Estimates, from a fitted model

For each compound: ML-estimated energy gap [eV]; ML-estimated formation enthalpy [eV/at.]; ML-estimated highest optical mode frequency [cm⁻¹]
Rb2TlI5: 2.03 -1.0 136
CsEr2Cu3S0.3Se4.7: 1.67 -1.3 251
Mn0.1Fe2.9O4: 1.45 -1.7 639
NaGa3Se5: 2.80 -0.9 295
SrMgZnN2: 2.17 -0.71 607
Sr2Mg(AlS3)2: 4.14 -1.8 508
BiTe0.5Se0.5Br: 0.83 -0.47 179
Cs2Sn0.9In0.1I5.97: 1.22 -1.1 172
Pr4Se3S4: 1.65 -2.1 291
AsS0.95Te0.05: 2.08 -0.15 379
Zn0.96Hg0.04Te: 2.00 -0.57 189
S0.08O0.92 [P3221]: 4.26 0.00 1772
I0.92Br0.08Eu3O4: 2.35 -3.2 465
AgCr0.24Fe0.76O2: 1.75 -1.3 675
PdCl: 1.51 -0.47 324
ScFe2O5: 1.60 -2.4 729
Ba2Gd6Ir6O23: 0.56 -2.4 682
NbCu2P2S7: 1.62 -0.55 606
Ca2C0.75N0.25: 1.11 -0.40 558
Rb2NaLaBr6: 5.21 -2.1 185
NaAg5Se3: 0.76 -0.32 209
Mg0.93Co0.07Se: 3.29 -1.4 272
GePbSe3: 1.56 -0.41 304
Al3.2In0.8C3: 2.08 -0.15 817
KAlSe2: 3.54 -1.4 406
CsPbBr2.08Cl0.92: 2.46 -1.5 140
Tl0.23K0.77BiSe2: 0.76 -0.67 168
Sn3N3.95P0.05 [Fd-3m]: 1.77 0.00 795
ZnP: 1.25 -0.30 377
VNaRb2O6 [Fm-3m]: 2.74 -1.8 957
La0.9Mg0.1VO4: 3.33 -3.1 902
BaCd2As0.04P1.96 [P-3m1]: 1.32 -0.73 258